orthorhombic Ag<sub>2</sub>CuI<sub>2</sub>Se (Imm2) / ML-r2SCAN / bulk modulus: 35.1 GPa
Ni2Be2Zn (P4/mbm) / ML-r2SCAN / bulk modulus: 168 GPa
monoclinic AcCl<sub>6</sub>Cs<sub>2</sub>Rb (C2/m) / ML-r2SCAN+rVV10 / bulk modulus: 16.3 GPa
rhombohedral K<sub>3</sub>Mg<sub>4</sub>Mo<sub>4</sub>Na<sub>2</sub>O<sub>24</sub>Sr<sub>3</sub> (R-3m) / ML-r2SCAN / bulk modulus: 106 GPa